Learned estimates of DFT results (not simulated directly)

trigonal CaCd2P2(0001) on top of cubic Ge(111) / ML-r2SCAN+rVV10 with HSE06 band edges / Ec(CaCd2P2) - Ec(Ge): 0.31 eV
hexagonal AlN(10-10) on top of orthorhombic Ca3GeO(121) / ML-r2SCAN+rVV10 with HSE06 band edges / Ec(AlN) - Ec(Ca3GeO): 1.16 eV
tetragonal Ca2ZnN2(001) on top of rhombohedral LiNbO3(11-20) / ML-r2SCAN+rVV10 with HSE06 band edges / Ec(Ca2ZnN2) - Ec(LiNbO3): 0.44 eV
P63/mmc Na3P(0001) on Pnma TlPbBr3(010) / ML-r2SCAN+rVV10 with HSE06 band edges / Ec(Na3P) - Ec(TlPbBr3): 0.11 eV
tetragonal WO3(001) on top of cubic BeS(110), coincidence cell 2 / ML-r2SCAN+rVV10 with HSE06 band edges / Ec(WO3) - Ec(BeS): -4.19 eV
orthorhombic La2TiO5(100) on top of tetragonal Bi2OS2(001) / ML-r2SCAN+rVV10 with HSE06 band edges / Ec(La2TiO5) - Ec(Bi2OS2): 2.38 eV
orthorhombic MgB7(011) on top of cubic RbI(100) / ML-r2SCAN+rVV10 with HSE06 band edges / Ec(MgB7) - Ec(RbI): -0.63 eV
hexagonal GaS(0001) on top of orthorhombic Zn2PN3(100) / ML-r2SCAN+rVV10 with HSE06 band edges / Ec(GaS) - Ec(Zn2PN3): -2.53 eV
tetragonal HfSiO4(100) on top of orthorhombic KNbO3(010) / ML-r2SCAN+rVV10 with HSE06 band edges / Ec(HfSiO4) - Ec(KNbO3): 3.83 eV
cubic La2Zr2O7(110) on top of cubic AlAs(110) / ML-r2SCAN+rVV10 with HSE06 band edges / Ec(La2Zr2O7) - Ec(AlAs): 0.85 eV
tetragonal CaHBr(001) on top of cubic BAs(110) / ML-r2SCAN+rVV10 with HSE06 band edges / Ec(CaHBr) - Ec(BAs): 1.31 eV
Fm-3m NaBr(100) on Fm-3m CdF2(110) / ML-r2SCAN+rVV10 with HSE06 band edges / Ec(NaBr) - Ec(CdF2): 2.38 eV
cubic KHgF3(100) on top of tetragonal Ba3SiO5(110) / ML-r2SCAN+rVV10 with HSE06 band edges / Ec(KHgF3) - Ec(Ba3SiO5): -3.64 eV
cubic SrTiO3(110) on top of orthorhombic BaSiN2(010) / ML-r2SCAN+rVV10 with HSE06 band edges / Ec(SrTiO3) - Ec(BaSiN2): -3.69 eV
P63cm GdInO3(11-20) on Fd-3m Si(100) / ML-r2SCAN+rVV10 with HSE06 band edges (remark: 4f levels left out) / Ec(GdInO3) - Ec(Si): -0.38 eV
cubic CsAu(110) on top of cubic PbS(100) / ML-r2SCAN+rVV10 with HSE06 band edges / Ec(CsAu) - Ec(PbS): 0.31 eV
cubic Cu3VSe4(110) on top of orthorhombic Ag2SO4(001) / ML-r2SCAN+rVV10 with HSE06 band edges / Ec(Cu3VSe4) - Ec(Ag2SO4): -0.08 eV
tetragonal BiOI(001) on top of trigonal SiO2(10-11), coincidence cell 2 / ML-r2SCAN+rVV10 with HSE06 band edges / Ec(BiOI) - Ec(SiO2): -3.43 eV
F-43m GaAs(110) on Pm-3m BaSnO3(100), fit 4 / ML-r2SCAN+rVV10 with HSE06 band edges / Ec(GaAs) - Ec(BaSnO3): 1.09 eV
tetragonal Ba2OTe(001) on top of trigonal Ge2As2Te5(0001) / ML-r2SCAN+rVV10 with HSE06 band edges / Ec(Ba2OTe) - Ec(Ge2As2Te5): 1.90 eV
tetragonal InGaAs2(112) [zincblende (110)] on top of monoclinic Lu2SiO5(20-1) / ML-r2SCAN+rVV10 with HSE06 band edges / Ec(InGaAs2) - Ec(Lu2SiO5): -2.75 eV
cubic K2S(110) on top of cubic GaAs(110) / ML-r2SCAN+rVV10 with HSE06 band edges / Ec(K2S) - Ec(GaAs): 0.01 eV
orthorhombic LaYO3(100) on top of hexagonal GaN(10-10), coincidence cell 2 / ML-r2SCAN+rVV10 with HSE06 band edges / Ec(LaYO3) - Ec(GaN): 1.86 eV
rhombohedral RbDyO2(0001) on top of rhombohedral CaSnF6(01-12) / ML-r2SCAN+rVV10 with HSE06 band edges (remark: 4f levels left out) / Ec(RbDyO2) - Ec(CaSnF6): 3.88 eV